Surrogate-model predictions

sapphire (alumina), scandium–calcium defect pair (Sc_Al–Ca_Al) / ML-predicted HSE06 hybrid DFT / Eb (positive if bound) for Fermi level in the middle of the gap 0.12 eV
C (Fd-3m), B on C's site next to interstitial Be / ML-predicted HSE06 hybrid DFT / Eb (positive if bound) for neutral defects 4.84 eV
gallium nitride, gallium–beryllium defect pair (Ga_i–Be_i) / estimated HSE06 hybrid DFT / Eb (positive if bound) for neutral defects 0.7 eV
baddeleyite (zirconia), strontium–phosphorus defect pair (Sr_Zr–P_Zr) / ML-predicted HSE06 hybrid DFT / Eb (positive if bound) for neutral defects 4.09 eV
hexagonal lanthanum oxide, zirconium–fluorine defect pair (Zr_La–F_O) / surrogate HSE06 hybrid DFT / Eb (positive if bound) for F_O^{•} + Zr_La^{•} ⇌ (F_O–Zr_La)^{••} 0.17 eV
cubic boron arsenide (F-43m), vanadium interstitial neighboring boron-site calcium / ML-HSE06 hybrid DFT / Eb (positive if bound) for Ca_B^{×} + vanadium_i^{•} ⇌ (Ca_B–vanadium_i)^{•} 0.84 eV
4H-silicon carbide (P63mc), platinum–phosphorus defect pair (Pt_Si–P_C) / estimated HSE06 hybrid DFT / Eb (positive if bound) for P_C^{•} + Pt_Si′′ ⇌ (P_C–Pt_Si)′ 1.54 eV
wurtzite ZnO (P63mc), B on Zn's site next to Lu on Zn's site / ML-HSE06 hybrid DFT / Eb (positive if bound) for B_Zn^{•} + Lu_Zn^{•} ⇌ (B_Zn–Lu_Zn)^{••} -0.23 eV
cubic Y2O3 (Ia-3), C on Y's site next to Si on Y's site / ML-predicted HSE06 hybrid DFT / Eb (positive if bound) for C_Y′ + Si_Y^{•} ⇌ (C_Y–Si_Y)^{×} 1.79 eV
monoclinic hafnium oxide (P21/c), tin–silver defect pair (Sn_Hf–Ag_Hf) / estimated HSE06 hybrid DFT / Eb (positive if bound) for Ag_Hf^{•} + Sn_Hf^{×} ⇌ (Ag_Hf–Sn_Hf)^{•} 0.15 eV
bixbyite indium oxide (Ia-3), molybdenum–cadmium defect pair (Mo_In–Cd_In) / ML-HSE06 hybrid DFT / Eb (positive if bound) for Cd_In′ + Mo_In^{••} ⇌ (Cd_In–Mo_In)^{•} 0.99 eV
beta-silicon nitride, vacancy–arsenic defect pair (Va_N–As_N) / estimated HSE06 hybrid DFT / Eb (positive if bound) for As_N^{×} + Va_N^{•} ⇌ (As_N–Va_N)^{•} 0.94 eV